Approximate values from a learned model for materials that may not exist:

[ML-DFT-r2SCAN] K1 La1 Pt2 in Pmmn: incompressibility = 29.7 GPa
[ML-DFT-r2SCAN] Er3 Hg2 Li1 in Cmmm, Hg and Li on each other's sites, charge: 0: E_f (close antisite pair) = -0.04 eV